Machine-learning estimates, not calculations

According to ML-DFT-HSE06, a niobium–molybdenum defect pair (Nb_{Hf}–Mo_{Hf}) in baddeleyite-type hafnium oxide (remark: shallow levels aren't counted) has an acceptor ionization energy (0/1−) of 4.45 eV.